Approximate values from a learned model (not calculations).

## gold(110) contact to bismuth oxyiodide monolayer
ML-r2SCAN+rVV10 with HSE06 band edges results
remark: this method failed a lab check
electron barrier: -0.40 eV

## indium(001) contact to lead iodide monolayer
ML-r2SCAN+rVV10 with HSE06 band edges results
remark: this method failed a lab check
electron barrier: -0.20 eV

## osmium(10-10) contact to gallium selenide monolayer
ML-r2SCAN+rVV10 with HSE06 band edges results
remark: this method failed a lab check
electron barrier: 0.99 eV

## thallium(0001) contact to MoSSe monolayer (Se side down)
ML-r2SCAN+rVV10 with HSE06 band edges results
remark: this method failed a lab check
electron barrier: 0.45 eV

## titanium ditelluride contact to gallium selenide monolayer
ML-r2SCAN+rVV10 with HSE06 band edges results
remark: this method failed a lab check
electron barrier: 1.58 eV

## tungsten(100) contact to gallium selenide monolayer
ML-r2SCAN+rVV10 with HSE06 band edges results
remark: this method failed a lab check
electron barrier: 1.70 eV

## nickel(111) contact to tungsten diselenide monolayer
ML-r2SCAN+rVV10 with HSE06 band edges results
remark: this method failed a lab check
electron barrier: 0.83 eV

## gallium(010) contact to antimonene monolayer
ML-r2SCAN+rVV10 with HSE06 band edges results
remark: this method failed a lab check
electron barrier: 0.78 eV

## cobalt disilicide (111) contact to hafnium diselenide monolayer
ML-r2SCAN+rVV10 with HSE06 band edges results
remark: this method failed a lab check
electron barrier: 0.29 eV

## cadmium(0001) contact to platinum disulfide monolayer
ML-r2SCAN+rVV10 with HSE06 band edges results
remark: this method failed a lab check
electron barrier: 0.62 eV

## zirconium silicon telluride contact to zirconium disulfide monolayer
ML-r2SCAN+rVV10 with HSE06 band edges results
remark: this method failed a lab check
electron barrier: 0.29 eV

## graphite contact to bismuth oxychloride monolayer
ML-r2SCAN+rVV10 with HSE06 band edges results
remark: this method failed a lab check
electron barrier: -0.01 eV

## monolayer WS2 on Cd(0001)
ML-r2SCAN+rVV10 with HSE06 band edges results
remark: this method failed a lab check
electron barrier: 0.32 eV

## monolayer h-BN on PtTe
ML-r2SCAN+rVV10 with HSE06 band edges results
remark: this method failed a lab check
electron barrier: 3.58 eV

## molybdenum(100) contact to molybdenum disulfide monolayer
ML-r2SCAN+rVV10 with HSE06 band edges results
remark: this method failed a lab check
electron barrier: 0.79 eV

## zirconium nitride (100) contact to titanium trisulfide monolayer
ML-r2SCAN+rVV10 with HSE06 band edges results
remark: this method failed a lab check
electron barrier: 0.11 eV